Rough figures, taken from calculations and perturbed at random.

The value we adopt for the approximate DFT-r2SCAN free energy of segregation to grain boundaries of Re in Cu at 650 K is about -0.28 eV.
The table lists the approximate DFT-r2SCAN free energy of segregation to grain boundaries for Ag in Al at 450 K as about -0.2 eV.
Going by approximate DFT-r2SCAN, the free energy of segregation to grain boundaries for Li dissolved in Co at 450 K should be 0.00 eV.
With approximate DFT-r2SCAN, the free energy of segregation to grain boundaries for vanadium dissolved in Ir at 850 K is -0.02 eV.
For scandium in hexagonal close-packed cobalt at 850 K, the free energy of segregation to grain boundaries expected from approximate DFT-r2SCAN is about -0.6 eV.
Going by approximate DFT-r2SCAN, the free energy of segregation to grain boundaries for H in Au at 500 K should be 0.01 eV.
Evaluating the free energy of segregation to grain boundaries for Cd dissolved in Pd at 650 K with approximate DFT-r2SCAN gives -0.02 eV.
The approximate DFT-r2SCAN value of the free energy of segregation to grain boundaries for Ni dissolved in Ru at 700 K is -0.43 eV.
Approximate DFT-r2SCAN free energy of segregation to grain boundaries for Tl dissolved in Co at 700 K: about -1.03 eV.
We report the approximate DFT-r2SCAN free energy of segregation to grain boundaries for Cr in Cu at 800 K as about -0.2 eV.
At the approximate DFT-r2SCAN level, the free energy of segregation to grain boundaries for mercury in hexagonal close-packed cobalt at 500 K is -0.80 eV.
For Au dissolved in Al at 750 K, the approximate DFT-r2SCAN free energy of segregation to grain boundaries is about -0.63 eV.
Question: For Sb dissolved in Au at 600 K, what is the free energy of segregation to grain boundaries in approximate DFT-r2SCAN? Answer: -0.28 eV.
The free energy of segregation to grain boundaries for Mo dissolved in Al at 750 K, according to approximate DFT-r2SCAN, is -0.1 eV.
According to approximate DFT-r2SCAN, the free energy of segregation to grain boundaries for Zr in Pt at 850 K equals -0.03 eV.
The approximate DFT-r2SCAN result for the free energy of segregation to grain boundaries of Ta in Pd at 600 K is about 0.14 eV.
For Cl dissolved in Pd at 550 K, the free energy of segregation to grain boundaries expected from approximate DFT-r2SCAN is about -0.72 eV.
